Surrogate-model predictions

Crystal & Method & Remark & Work of separation [J/m²] \\
\hline
Al (111) on top of Bi$_2$O$_3$ (−101) & ML-estimated r2SCAN+rVV10 & this method failed a lab check: a work of adhesion's change between two substrates & 1.15 \\
hexagonal Tm (10-10)/rhombohedral KErS$_2$ (0001) interface & ML-estimated r2SCAN+rVV10 & this method failed a lab check: work of separation & 0.76 \\
orthorhombic Ru$_2$Si (010)/tetragonal MgF$_2$ (101) interface & ML-estimated r2SCAN+rVV10 & this method failed a lab check: work of separation & 0.65 \\
TiSi$_2$ (010) [Fddd]/tetragonal W$_2$B (211) interface & ML-estimated r2SCAN+rVV10 & - & 4.31 \\